Estimated by a model fitted to DFT

F-43m InP(110) on C2/m AlWO4(20-1)
functional: ML-predicted r²SCAN+rVV10
work of separation: 0.6 J/m²